Properties predicted by machine learning for possibly hypothetical materials (not simulated directly)

Calculations on Pt₅LaSi₂ [Immm] with ML-DFT (PBEsol) yield an E_form of -0.95 eV/atom.